Surrogate-model predictions

Calculations on Ca on Hf's site next to Mo on Hf's site in HfO2 (Pca21) with estimated hybrid DFT (HSE06) yield an Eb for Ca_Hf (q = 0) + Mo_Hf (q = +2) ⇌ (Ca_Hf-Mo_Hf) (q = +2) (isolated defects minus complex) of 0.33 eV.